Values estimated by a neural network for known or invented materials (not first-principles results)

When the junction between KTa₀.₇₅Nb₀.₂₅O₃ and calcium titanate, strained to LaAl₀.₂₅Sc₀.₇₅O₃ (001) is calculated with an ML model of a dielectric-dependent hybrid + spin-orbit coupling (remark: this method failed a lab check), the hole barrier from KTa₀.₇₅Nb₀.₂₅O₃ into CaTiO₃ is -0.1 eV.
When the junction between K₀.₅Ag₀.₅NbO₃ and strontium stannate, strained to PbSnO₃ (001) is calculated with an ML model of a dielectric-dependent hybrid + spin-orbit coupling (remark: this method failed a lab check), the hole barrier from K₀.₅Ag₀.₅NbO₃ into SrSnO₃ is 1.0 eV.
When the junction between LaSc₀.₅In₀.₅O₃ and Ba₀.₅Pb₀.₅ZrO₃, strained to PbSnO₃ (001) is calculated with an ML model of a dielectric-dependent hybrid + spin-orbit coupling (remark: this method failed a lab check), the hole barrier from LaSc₀.₅In₀.₅O₃ into Ba₀.₅Pb₀.₅ZrO₃ is -0.6 eV.
When the junction between β-(In₀.₁₂₅Ga₀.₈₇₅)₂O₃ and β-Al₀.₇₅In₀.₅Ga₀.₇₅O₃, strained to β-Al₀.₅Ga₁.₅O₃ (2̄01) is calculated with an ML model of a dielectric-dependent hybrid + spin-orbit coupling (remark: this method failed a lab check), the hole barrier from β-In₀.₂₅Ga₁.₇₅O₃ into β-Al₀.₇₅In₀.₅Ga₀.₇₅O₃ is -0.2 eV.